# Neural-network predictions (not first-principles results)

Q: What does ML-DFT-r2SCAN give for AlLiSi₃C₄ in P6₃mc?
A: The predicted VBM–CBM gap is 2.13 eV.

Q: What does ML-DFT-r2SCAN give for an amorphous SiO₂–HfO₂ dielectric stack incorporating a layer of Th–B–O with cation fractions of 75% Th and 25% B (remark: a learned potential made the glass; this method failed a lab check; the HfO2 is largely crystalline)?
A: The threshold voltage shift ΔV_th is -0.379 V.

Task: estimate the ML-HSE06 + SOC result for the Zn₀.₉₃₇₅Cd₀.₀₆₂₅S₀.₃₇₅Se₀.₆₂₅–AlAs heterointerface (substrate: GaAs(001)) (remark: this method failed a lab check).
Answer: conduction-band offset (AlAs minus Zn₀.₉₃₇₅Cd₀.₀₆₂₅S₀.₃₇₅Se₀.₆₂₅) 0.18 eV

Task: estimate the ML-DFT-r2SCAN result for FeGe/AlAs(001).
Answer: γ_int 1.67 J/m²